{"formula": "LiKIn2S4", "sg": "I-4", "case": "neutral K vacancy, K-rich", "xc": "ML-r2SCAN+rVV10", "E_f [eV]": 4.3}
{"formula": "Dy₂Cd₃", "sg": "No. 63", "case": "Vac_Dy⁰ center, Dy-rich", "xc": "ML-r²SCAN", "E_f [eV]": 2.1}